Estimated by a model fitted to DFT

We ran estimated r2SCAN+rVV10 on chromium (110) with a PdCu₃ (111) overlayer and found that its separation work is 3.86 J m-2. We ran estimated r2SCAN+rVV10 on neodymium oxide (0001) with an aluminum arsenide (111)B overlayer and found that its separation work is 1.33 J m-2. When cubic cadmium selenide (110) with a zirconium monogermanide (001) overlayer is calculated with estimated r2SCAN+rVV10 (remark: this method failed a lab check: work of separation), the separation work is 0.97 J m-2. When sodium selenide (111) with a niobium-germanium (111) overlayer is calculated with estimated r2SCAN+rVV10 (remark: this method failed a lab check: work of separation), the separation work is 0.95 J m-2. We ran estimated r2SCAN+rVV10 on barium zincate (101̄0) with a HoHg (111) overlayer (remark: this method failed a lab check: work of separation) and found that its separation work is 2.88 J m-2. We ran estimated r2SCAN+rVV10 on gallium (001) with a molybdenum phosphide (0001) overlayer and found that its separation work is 4.01 J m-2. We ran estimated r2SCAN+rVV10 on molybdenum disilicide (101) with a beryllium (101̄1) overlayer and found that its separation work is 3.5 J m-2. When Pca21 ZrO2(100) on Pnma LaYO3(001) is calculated with estimated r2SCAN+rVV10, the separation work is 1.9 J m-2. When TmMg (110) with a terbium (101̄0) overlayer is calculated with estimated r2SCAN+rVV10, the separation work is 1.97 J m-2. When NbIr (101) with a protactinium nitride (100) overlayer is calculated with estimated r2SCAN+rVV10, the separation work is 3.39 J m-2. We ran estimated r2SCAN+rVV10 on iron platinum (101) with a titanium disilicide (111) [Fddd] overlayer and found that its separation work is 3.17 J m-2. When magnesium germanium nitride (010) with a Bi₂GeO₅ (100) overlayer is calculated with estimated r2SCAN+rVV10, the separation work is 2.65 J m-2. When Nb₂AlC (0001) with a chromium tetraboride (001) overlayer is calculated with estimated r2SCAN+rVV10, the separation work is 5.28 J m-2. When the bismuth (0001)–lanthanum oxyorthosilicate (100) interface is calculated with estimated r2SCAN+rVV10 (remark: this method failed a lab check: a work of adhesion's change between two substrates), the ideal work of separation (W_sep) is 0.43 J m-2. When Im-3m Li(100) on P6/mmm NbB2(10-11) is calculated with estimated r2SCAN+rVV10, the separation work is 2.15 J m-2. We ran estimated r2SCAN+rVV10 on cobalt chromite (100) with a silicon (100) overlayer and found that its separation work is 3.12 J m-2.